Machine-learning estimates, not calculations

At the ML-r2SCAN+rVV10 level, Mo(110) on MoN(0001) (δ-MoN structure) (remark: this method has passed no lab check, and failed one on pairs that react) shows a work of separation of 4.9 J/m².
At the ML-r2SCAN+rVV10 level, trigonal La2O3 (0001) covered by orthorhombic YGe3 (001) (remark: this method failed a lab check: work of separation) shows a work of separation of 1.09 J/m².